Machine-learning estimates, not calculations

{"formula": "3C-SiC", "sg": "F-43m", "case": "one As atom in place of a host C atom immediately neighbouring As at a site normally held by Si", "xc": "surrogate HSE06", "binding energy (Fermi level at the valence band's top) [eV]": -0.57}
{"formula": "2H-AlN", "case": "rhenium in place of one aluminum atom beside beryllium at an aluminum site", "xc": "ML-predicted HSE06", "complex binding energy, Be_Al(-1) + Re_Al(+2) → Be_Al–Re_Al(+1) [eV]": 1.16}